We used a machine-learned model to estimate what the named method would give for every value below; these are not calculations or measurements. Some random noise has been added.

Method: ML-predicted HSE06 hybrid DFT; property: binding energy of the complex (neutral defects, isolated defects minus complex); structure: the As-Al pair (As_Ge–Al_i) in zinc-blende Si0.5Ge0.5 (chemically ordered alloy); value: 0.3 eV.
Turning to the NiAl (110)/NiSi (111) (MnP type) junction incorporating 4.4e14 atoms/cm² of O (remark: this method has passed no lab check, and failed one on pairs that react), the ML-predicted r2SCAN+rVV10 impurity-modified work of separation amounts to 2.23 J/m^2.
For Au (001) on TiN (001) (rock salt type) with 2/3 ML of N between them (remark: not checked against measurements), the ML-predicted r2SCAN meta-GGA relaxed work of separation (impurity left on the energetically preferred surface) is 0.7 J/m^2.
The ML-predicted r2SCAN+rVV10 value of the film-substrate work of separation (including relaxation, with the impurity remaining on the surface where it is more stable) for CuPd (110) deposited over C impurities at 3.3e14 cm⁻² on HfO$_{2}$ (101) (tetragonal zirconia structure) (remark: this method failed a lab check: a work of adhesion's change between two substrates) is 0.9 J/m^2.
For the binding energy of the complex (positive if bound) for neutral pair from neutral constituents for the P(O)-Cuᵢ associate in MgO (Fm3̄m), the ML-predicted HSE06 hybrid DFT value is 5.69 eV.
The ML-predicted r2SCAN meta-GGA data give the dopant segregation energy (best interface site relative to the semiconductor interior, negative if the interface is preferred) for the Er$_{5}$Si$_{3}$/Si (111) heterointerface hosting the P-on-Si substitution (remark: an idealized interface) as -2.01 eV.
The predicted segregation energy (minimum dopant energy over interface sites minus its energy within the semiconductor) for the Ti interstitial at the junction of a-La$_{0.9}$Ga$_{0.1}$O$_{1.5}$ and SiGe (001) (remark: an idealized interface; a learned potential made the glass), using ML-predicted r2SCAN meta-GGA, is -4.3 eV.
In the ML-predicted HSE06 hybrid DFT description of P on O's site next to interstitial Fe in α-Al2O3 (R-3c), the Eb (positive if bound) for neutral pair from neutral constituents is about 5.5 eV.
Result for interstitial Au next to interstitial Co in zinc-blende SiGe (F-43m, an ordered alloy), ML-predicted HSE06 hybrid DFT level, binding energy (energy released on pairing) for neutral pair from neutral constituents: 1.0 eV.
Using ML-predicted r2SCAN meta-GGA, we find that the energy of segregation (dopant at the optimal interface site minus dopant in the semiconductor) for the Hf_i defect located at the Ge (001)/ZrAg boundary (remark: an idealized interface) is -3.8 eV.
What does ML-predicted r2SCAN+rVV10 give for the relaxed film-substrate work of separation of the interface between Au (001) and IrSi (011) (MnP type) containing H at a coverage of 0.57 ML (remark: this method has passed no lab check, and failed one on pairs that react)? 1.9 J/m^2.
